Surrogate-model predictions for known or invented materials.

We ran ML-r2SCAN+rVV10 on the VN(100)–1L PtS₂ interface and found that its work of adhesion W_adh for rigid separation is 0.9 J/m2.